Rough figures, taken from calculations and perturbed at random.

Question: For P21/m HfTe3(001) on Fm-3m CaTe(100) (remark: this method failed a lab check: work of separation), what is the work of separation per unit area in approximate r2SCAN+rVV10? Answer: 0.12 J m-2.
Approximate HSE06 with spin–orbit coupling | an In0.8125Al0.1875As0.625P0.375/InP heterostructure grown on InP(001) | valence band step from InP to In0.8125Al0.1875As0.625P0.375 | about 0.02 eV
Within the approximate DFT-r2SCAN approximation, the dopant segregation energy (interface minus Si bulk) for Tl_Ge or Tl_Si at the interface between Si and the Si0.75Ge0.25(001) substrate (sheet concentration of 1.66×10¹⁴ atoms/cm²) (remark: the alloy is an ordered stand-in) takes the value -0.17 eV.
At the approximate DFT-r2SCAN level, the migration barrier height along [0 0 1] for diffusion of the Hf_Zr-V_Zr complex in zirconium dioxide (P2_1/c, monoclinic, q=-4) is 2.58 eV.
We report the approximate r2SCAN+rVV10 energy per unit area to separate the interface into unrelaxed slabs for PdSe2 monolayer in contact with Pb(100) as about 0.73 J m-2.
For an interfacial Sn_Ge or Sn_Si defect in the Si0.5Ge0.5/Si(111) heterostructure (sheet concentration of 1.95×10¹⁴ atoms/cm²) (remark: the alloy is an ordered stand-in), approximate DFT-HSE06 gives the change in the band offsets of Si0.5Ge0.5 relative to Si as -0.01 eV.
Note that the approximate r2SCAN+rVV10 with HSE06 band edges valence band step from WS2 to PtTe2 for a bilayer with WS2 on top of PtTe2 (remark: this method failed a lab check: barrier for holes) is 1.71 eV.
